Learned estimates of DFT results for materials that may not exist:

When the As6In2Rh5 (130) surface (Pbam) is calculated with ML-r²SCAN+rVV10, the work function is 4.74 eV.
We ran ML-r²SCAN on NbO4Rh (P21/c) and found that its energy of formation is -2.09 eV/atom.
When Co2AlSi2(11-20)/TiO2(100) (P42/mnm) is calculated with ML-r²SCAN+rVV10 (remark: this method failed a lab check), the work of separation is 1.05 J/m².
When Rh on a 4H-SiC(000-1) substrate is calculated with ML-r²SCAN with HSE06 band edges (remark: this method failed a lab check), the electron barrier is 1.23 eV.
We ran ML-r²SCAN on BaMg2Al2 (I4/mmm) and found that its shear modulus is 28.0 GPa.
When FeCo12Cu3 (P4/mmm) is calculated with ML-r²SCAN, the plasma frequency is 6.08 eV.
We ran ML-r²SCAN with HSE06's shift on amorphous Sb26As15Se41S18 (remark: a learned potential made the glass; this method failed a lab check) and found that its predicted Tauc gap is 1.49 eV.
When the neutral nitrogen vacancy in CaMnN2Zn (P3m1) (N-rich conditions) is calculated with ML-r²SCAN, the defect formation energy is 2.19 eV.
We ran ML-r²SCAN+rVV10 with HSE06 band edges on Cu2CdSnTe4(001) contacted by Pd(111) (remark: this method failed a lab check) and found that its electron barrier is 0.25 eV.
When S migration by the interstitial mechanism in Cd3ZnS4 (P-43m) (path: the easiest) is calculated with ML-r²SCAN+rVV10 on a learned potential's paths, the migration barrier is 0.55 eV.
When CrNpS6Sc2 (R3) is calculated with ML-r²SCAN, the predicted band gap is 0.91 eV.
When Nb5Y (Cmmm) is calculated with ML-r²SCAN, the bulk modulus is 127 GPa.